compound  space group  theory  optical reflectivity R at 550 nm [%]
CrFe4Sb (chromium iron antimonide)  P4/mmm, No. 123  ML-DFT-r2SCAN  56.9
Ba2GeZn3  Fmmm, No. 69  ML-DFT-r2SCAN  43.2
Sr-Cd-Tb compound Sr2CdTb2  Cmc21, No. 36  ML-r²SCAN+rVV10  53.4
Hf2SbO2  I4/mmm, No. 139  ML-DFT-r2SCAN  32.0